# Neural-network predictions for real and hypothetical materials (not first-principles results)

When interstitial Se in Zn5SeS4 [R3m] is calculated with ML-hybrid DFT (HSE06) (remark: further charges may be stable), the trap level Et − Ev (0/1+) is 0.35 eV.
We ran ML-hybrid DFT (HSE06) on Gd on Cd's site in Cu2CdSiTe2Se2 [Fmm2] (remark: further charges may be stable; 4f levels left out) and found that its trap level Et − Ev (0/1+) is 1.16 eV.
When V on Al's site in GaAlN2 [P3m1] is calculated with ML-hybrid DFT (HSE06) (remark: further charges may be stable), the trap level Et − Ev (0/1+) is 2.05 eV.
We ran ML-r²SCAN+rVV10 with HSE06 band edges on Mn on Al's site in AgCdAlTe3 [Cm] (remark: further charges may be stable) and found that its trap level Et − Ev (0/1+) is 0.01 eV.
When the Ag_i defect in AgGaSe2 [I-42d] is calculated with ML-r²SCAN+rVV10 with HSE06 band edges (remark: further charges may be stable), the trap level Et − Ev (0/1+) is 1.41 eV.
When the N_O defect in Ba2ZnO3 [C2/c] is calculated with ML-hybrid DFT (HSE06) (remark: further charges may be stable), the trap level Et − Ev (0/1+) is 0.88 eV.
When the V_Pt defect in PtS2 [Pa-3] is calculated with ML-hybrid DFT (HSE06) (remark: further charges may be stable), the trap level Et − Ev (0/1+) is 0.24 eV.
When the V_O defect in Sr2Ca(BO3)2 [C2/m] is calculated with ML-hybrid DFT (HSE06) (remark: further charges may be stable), the trap level Et − Ev (0/1+) is 3.40 eV.
When the Nd_Ga defect in AgZn2GaSe4 [I-42m] is calculated with ML-r²SCAN with HSE06 band edges (remark: further charges may be stable; 4f levels left out), the trap level Et − Ev (0/1+) is 0.10 eV.
We ran ML-r²SCAN with HSE06 band edges on the Se_i defect in CdMg3Se4 [P-43m] (remark: further charges may be stable) and found that its trap level Et − Ev (0/1+) is 0.57 eV.
When the V_N defect in La2GaN3 [Cmc21] is calculated with ML-DD-RSH-CAM (remark: further charges may be stable), the trap level Et − Ev (0/1+) is 2.38 eV.
We ran ML-hybrid DFT (HSE06) on the C_Sb defect in Mg2InSbN4 [Pmn21] (remark: further charges may be stable) and found that its trap level Et − Ev (0/1+) is 0.56 eV.